Learned estimates of DFT results (not first-principles results)

We ran ML-r2SCAN+rVV10 on the (110) surface of TiBi2 (Pmmn) and found that its surface energy is 0.69 J/m².
We ran ML-r2SCAN on hexagonal C₂Mo₂TiZn (P6₃/mmc) and found that its energy of formation is -0.37 eV per atom.